Surrogate-model predictions

1. Pm-3m MgAu(100) on Fm-3m LaTe(100): estimated r2SCAN+rVV10 work per unit area to separate the interface into two free surfaces 1.64 J/m2
2. diniobium carbide (0001) covered by gallium (010): estimated r2SCAN+rVV10 (remark: this method has passed no lab check, and failed one on pairs that react) reversible work per unit area to separate the interface into two free surfaces 3.81 J/m2
3. Zr(0001) on Ga-ended Ti2GaC(0001) (211 MAX structure): estimated r2SCAN+rVV10 (remark: this method has passed no lab check, and failed one on pairs that react) reversible work per unit area to separate the interface into two free surfaces 3.68 J/m2
4. ThNi2 (0001) on a lead sulfide (100) substrate: estimated r2SCAN+rVV10 (remark: this method failed a lab check: work of separation) work per unit area to separate the interface into two free surfaces 2.1 J/m2
5. Pd2B (101) on a hexagonal boron nitride (0001) substrate: estimated r2SCAN+rVV10 (remark: this method failed a lab check: work of separation) work per unit area to separate the interface into two free surfaces 0.42 J/m2
6. palladium monogermanide (111) on a titanium ditelluride (0001) substrate: estimated r2SCAN+rVV10 work per unit area to separate the interface into two free surfaces 1.01 J/m2
7. R-3m Pt3Te4(0001) on Fm-3m TaN(100): estimated r2SCAN+rVV10 work per unit area to separate the interface into two free surfaces 1.21 J/m2
8. Pt2Ge (10-10) on a nickel disilicide (110) substrate: estimated r2SCAN+rVV10 work per unit area to separate the interface into two free surfaces 3.01 J/m2